crystal, space group, theory, effective mass of a hole (m*h) [m0]
orthorhombic CsLi2BS3, Pnma, ML-r²SCAN+rVV10, 1.9
tetragonal Ba2Na2VFe2OF14, I-4, ML-r²SCAN+U, 37